Learned estimates of DFT results for known or invented materials (not simulated directly).

Y3PdPt2ZnAl2 (space group Amm2) was studied in ML-DFT (r2SCAN), where its estimated band gap equals 0.00 eV.
Within ML-r2SCAN+U+rVV10, Tl2SnMnI6 (space group Pmmn) is found to have an estimated band gap of 2.30 eV.
Within ML-DFT (r2SCAN), K3SbSe4 (space group Pnma) is found to have an estimated band gap of 1.83 eV.
Within ML-DFT (r2SCAN), MnRuSb (space group P4/nmm) is found to have an estimated band gap of 0.00 eV.
Hf2TaC (space group P-3m1) was studied in ML-DFT (r2SCAN), where its estimated band gap equals 0.00 eV.
FrNaP3 (space group Fmmm) was studied in ML-r2SCAN+rVV10, where its estimated band gap equals 0.75 eV.
Within ML-r2SCAN+rVV10, CaSeF6 (space group C2/m) is found to have an estimated band gap of 4.63 eV.
Within ML-DFT (r2SCAN), In3Fe2As3Rh7 (space group I41md) is found to have an estimated band gap of 0.00 eV.